Predictions of a model fitted to DFT for real and hypothetical materials

ML-r²SCAN shifted to the HSE06 gap gives rhombohedral KO$_6$Sc$_2$Ta (No. 146) a direct absorption at 589 nm of 0.0 per μm. ML-r²SCAN+rVV10 shifted to the HSE06 gap predicts that triclinic H$_{15}$NO$_5$Si$_{14}$ (No. 1) has a direct absorption at 589 nm of 0.0 per μm. ML-r²SCAN+rVV10 shifted to the HSE06 gap predicts that orthorhombic F$_2$IrO (No. 29) has a direct absorption at 589 nm of 32.2 per μm. ML-r²SCAN shifted to the HSE06 gap gives monoclinic AlF$_7$SrZn (No. 14) a direct absorption at 589 nm of 0.0 per μm. ML-r²SCAN shifted to the HSE06 gap predicts that rhombohedral Bi$_6$CrGeMoO$_{17}$ (No. 148) has a direct absorption at 589 nm of 7.7 per μm. ML-r²SCAN shifted to the HSE06 gap predicts that Ba2AgSrF8 (Cmmm) has a direct absorption at 589 nm of 0.0 per μm. ML-r²SCAN+U shifted to the HSE06 gap predicts that tetragonal InMgNiO$_4$ (No. 91) has a direct absorption at 589 nm of 0.5 per μm. ML-r²SCAN+U shifted to the HSE06 gap gives rhombohedral Ga$_2$MgMnO$_6$ (No. 146) a direct absorption at 589 nm of 0.0 per μm. ML-r²SCAN shifted to the HSE06 gap + SOC predicts that cubic BaCs$_4$O$_{12}$U$_3$ (No. 229) has a direct absorption at 589 nm of 0.0 per μm. ML-r²SCAN+rVV10 shifted to the HSE06 gap predicts that monoclinic S$_6$Sr$_2$UY (No. 14) has a direct absorption at 589 nm of 0.0 per μm. ML-r²SCAN+rVV10 shifted to the HSE06 gap predicts that triclinic Br$_{14}$F$_{12}$Mg$_2$Pd$_2$Sb$_2$Sn (No. 2) has a direct absorption at 589 nm of 1.0 per μm. ML-r²SCAN+rVV10 shifted to the HSE06 gap gives C13H11N3O (P-1) a direct absorption at 589 nm of 0.0 per μm. ML-r²SCAN shifted to the HSE06 gap gives HfSiBi4O10 (Pm) a direct absorption at 589 nm of 0.0 per μm. ML-r²SCAN+U shifted to the HSE06 gap predicts that orthorhombic AgFeMnO$_9$P$_2$ (No. 62) has a direct absorption at 589 nm of 0.2 per μm. ML-r²SCAN+rVV10 shifted to the HSE06 gap predicts that triclinic C$_{26}$H$_{10}$F$_2$N$_4$Se$_2$ (No. 2) has a direct absorption at 589 nm of 11.4 per μm. ML-r²SCAN+U+rVV10 shifted to the HSE06 gap gives monoclinic At$_2$ClCr (No. 12) a direct absorption at 589 nm of 3.9 per μm. ML-r²SCAN shifted to the HSE06 gap + SOC gives trigonal O$_9$Rb$_3$ScTe$_2$ (No. 164) a direct absorption at 589 nm of 0.1 per μm. ML-r²SCAN shifted to the HSE06 gap gives orthorhombic F$_4$SrZn (No. 36) a direct absorption at 589 nm of 0.0 per μm. ML-r²SCAN+rVV10 shifted to the HSE06 gap gives Gd6AlCl10 (P-1) a direct absorption at 589 nm of 15.9 per μm. ML-r²SCAN+rVV10 shifted to the HSE06 gap predicts that monoclinic H$_{17}$NNi$_{11}$O$_5$ (No. 4) has a direct absorption at 589 nm of 0.0 per μm. ML-r²SCAN shifted to the HSE06 gap predicts that cubic ClNa$_2$O$_6$Zn$_2$ (No. 200) has a direct absorption at 589 nm of 0.0 per μm. ML-r²SCAN+rVV10 shifted to the HSE06 gap gives Rb3KAg2Sb2 (Pm) a direct absorption at 589 nm of 0.6 per μm. ML-r²SCAN+U shifted to the HSE06 gap predicts that rhombohedral Mn$_2$O$_{24}$P$_6$SbTi$_3$ (No. 146) has a direct absorption at 589 nm of 0.1 per μm. ML-r²SCAN+rVV10 shifted to the HSE06 gap gives In4Bi2H6Br9Cl3 (P3m1) a direct absorption at 589 nm of 0.0 per μm. ML-r²SCAN+U+rVV10 shifted to the HSE06 gap predicts that monoclinic I$_6$LiMgTl$_2$ (No. 12) has a direct absorption at 589 nm of 2.0 per μm. ML-r²SCAN shifted to the HSE06 gap predicts that NaZnZrO3(OH) (P21/m) has a direct absorption at 589 nm of 0.0 per μm. ML-r²SCAN+U shifted to the HSE06 gap predicts that triclinic F$_7$Mg$_6$S$_5$ (No. 1) has a direct absorption at 589 nm of 0.0 per μm. ML-r²SCAN shifted to the HSE06 gap predicts that CsV3O8 (P21/m) has a direct absorption at 589 nm of 0.0 per μm. ML-r²SCAN+rVV10 shifted to the HSE06 gap gives Bi3AsSe3 (P21/m) a direct absorption at 589 nm of 81.1 per μm. ML-r²SCAN+rVV10 shifted to the HSE06 gap gives cubic AgLa$_5$Se$_8$ (No. 216) a direct absorption at 589 nm of 0.0 per μm. ML-r²SCAN shifted to the HSE06 gap predicts that monoclinic HO$_5$Rb$_5$Si (No. 12) has a direct absorption at 589 nm of 0.0 per μm. ML-r²SCAN shifted to the HSE06 gap predicts that rhombohedral Au$_3$K$_3$Sb$_2$ (No. 166) has a direct absorption at 589 nm of 19.6 per μm.